Surrogate-model predictions for known or invented materials.

According to ML-DFT-r2SCAN, BaAg$_7$Al$_5$ (space group Imm2, #44) has a bulk elastic modulus of 83 GPa.

According to ML-r²SCAN+rVV10, Zr4BTe4 (space group C2/m) has a bulk elastic modulus of 62 GPa.